Calculated results with some random noise added

{"formula": "alpha-Al2O3", "case": "C_Al–Cl_O center", "xc": "approximate HSE06", "remark": "C_Al–Cl_O(-3) has rearranged away from the named sites; C_Al–Cl_O(-4) can rearrange into a lower defect; C_Al–Cl_O(-4) has rearranged away from the named sites; C_Al–Cl_O(-4) may not be converged; C_Al–Cl_O can rearrange into a lower defect", "(4−/3−) thermodynamic transition level above the valence band edge [eV]": 6.44}
{"formula": "monoclinic HfO2", "sg": "P21/c", "case": "Lu on Hf's site next to a vacancy of O", "xc": "approximate HSE06", "binding energy (positive = bound) for neutral defects [eV]": 4.2}